Surrogate-model predictions

compound & functional & remark & result \\
\hline
Ni (111)–B-terminated TaB$_2$ (0001) (aluminium diboride type) interface & ML-predicted r²SCAN+rVV10 & this method has passed no lab check, and failed one on pairs that react & work of separation (WoS) 4.4 J/m² \\
cubic Mo$_3$Ge (100) on trigonal CdAs$_2$O$_6$ (10$\bar{1}$2) & ML-predicted r²SCAN+rVV10 & this method failed a lab check: work of separation & work of interfacial separation 3.2 J/m² \\
tetragonal Ta$_4$N$_5$ (100) on trigonal InSiTe$_3$ (0001) & ML-predicted r²SCAN+rVV10 & this method failed a lab check: work of separation & work of interfacial separation 1.3 J/m² \\
Cmcm ScSi(010) on Cmcm Ta3N5(001) & ML-predicted r²SCAN+rVV10 & this method failed a lab check: work of separation & work of interfacial separation 2.5 J/m² \\
P6/mmm ZrB2(10-11) on I-42d SiO2(101) & ML-predicted r²SCAN+rVV10 & this method failed a lab check: work of separation & work of interfacial separation 2.3 J/m² \\
tetragonal TiAl (110) on orthorhombic PtGe (001) & ML-predicted r²SCAN+rVV10 & - & work of interfacial separation 3 J/m² \\
Pm-3m LaSn3(111) on Fm-3m Na2S(111) & ML-predicted r²SCAN+rVV10 & this method failed a lab check: work of separation & work of interfacial separation 0.3 J/m² \\
Nowotny–Juza LiZnN (110) on cubic CuI (110) & ML-predicted r²SCAN+rVV10 & - & work of interfacial separation 0.9 J/m² \\
orthorhombic Ag$_2$GeO$_3$ (010) on trigonal SiO$_2$ (10$\bar{1}$0) & ML-predicted r²SCAN+rVV10 & - & work of interfacial separation 2.3 J/m² \\
body-centered cubic Na (100) on MgCu2-type YNi$_2$ (110) & ML-predicted r²SCAN+rVV10 & - & work of interfacial separation 1.2 J/m² \\
zinc-blende BN (110) on rhombohedral double perovskite Ba$_2$BiSbO$_6$ (11$\bar{2}$0) & ML-predicted r²SCAN+rVV10 & - & work of interfacial separation 1.6 J/m² \\
cubic BaSnO$_3$ (110) on tetragonal AcOCl (001) & ML-predicted r²SCAN+rVV10 & - & work of interfacial separation 1.3 J/m² \\
tetragonal ZrSiSe (001) on rhombohedral RbTbS$_2$ (10$\bar{1}$4) & ML-predicted r²SCAN+rVV10 & this method failed a lab check: work of separation & work of interfacial separation 0.3 J/m² \\
cubic HfC (100) on tetragonal V$_3$B$_2$ (201) & ML-predicted r²SCAN+rVV10 & - & work of interfacial separation 3.6 J/m² \\
tetragonal Nb$_5$Te$_4$ (110) on cubic Cu$_3$VS$_4$ (110) & ML-predicted r²SCAN+rVV10 & this method failed a lab check: work of separation & work of interfacial separation 0.9 J/m² \\
CsCl-type VTc (100) on hexagonal Ru (10$\bar{1}$1) & ML-predicted r²SCAN+rVV10 & - & work of interfacial separation 5.9 J/m² \\
R-3m RbHoS2(0001) on I4/mmm Ba2ZrO4(001) & ML-predicted r²SCAN+rVV10 & - & work of interfacial separation 0.3 J/m² \\
quartz-type AlAsO$_4$ (01$\bar{1}$2) on α-GaF$_3$ (01$\bar{1}$2) & ML-predicted r²SCAN+rVV10 & - & work of interfacial separation 1.3 J/m² \\
P63/mmc RhTe(10-10) on I41/amd TiO2(112) & ML-predicted r²SCAN+rVV10 & this method failed a lab check: work of separation & work of interfacial separation 0.3 J/m² \\
orthorhombic WTe$_2$ (001) on tetragonal BaAu$_2$O$_4$ (112) & ML-predicted r²SCAN+rVV10 & this method failed a lab check: work of separation & work of interfacial separation 1 J/m² \\
orthorhombic YCuS$_2$ (100) on cubic CaSe (100) & ML-predicted r²SCAN+rVV10 & - & work of interfacial separation 0.3 J/m² \\
I4/mcm CuAl2(110) on Pm-3m RuAl(110) & ML-predicted r²SCAN+rVV10 & - & work of interfacial separation 3.8 J/m² \\
P4/mmm MnPd(101) on Pm-3m RuAl(110) & ML-predicted r²SCAN+rVV10 & - & work of interfacial separation 3.5 J/m² \\
Im-3m Cr(111) on P-3m1 Ni2In3(0001) & ML-predicted r²SCAN+rVV10 & - & work of interfacial separation 3.6 J/m² \\
B2 NdCd (100) on orthorhombic NiSi (111) & ML-predicted r²SCAN+rVV10 & - & work of interfacial separation 3.4 J/m² \\
I4/mcm Co2B(101) on Fm-3m Pt(111) & ML-predicted r²SCAN+rVV10 & - & work of interfacial separation 4.6 J/m² \\
orthorhombic Nb$_2$B$_3$ (010) on hexagonal CuS (0001) & ML-predicted r²SCAN+rVV10 & - & work of interfacial separation 3.6 J/m² \\
cubic YB$_6$ (110) on orthorhombic PrScO$_3$ (001) & ML-predicted r²SCAN+rVV10 & this method failed a lab check: work of separation & work of interfacial separation 2.2 J/m² \\
P42/mnm MgF2(110) on Fm-3m BaF2(110) & ML-predicted r²SCAN+rVV10 & - & work of interfacial separation 0.5 J/m² \\
Fm-3m Na2S(110) on P21/m ZrS3(001) & ML-predicted r²SCAN+rVV10 & - & work of interfacial separation 0.3 J/m² \\
orthorhombic V$_3$B$_4$ (001) on rutile-type IrO$_2$ (110) & ML-predicted r²SCAN+rVV10 & - & work of interfacial separation 4.5 J/m² \\
Pm-3n V3Sb(111) on Cccm SrGa2Te4(010) & ML-predicted r²SCAN+rVV10 & this method failed a lab check: work of separation & work of interfacial separation 1.3 J/m² \\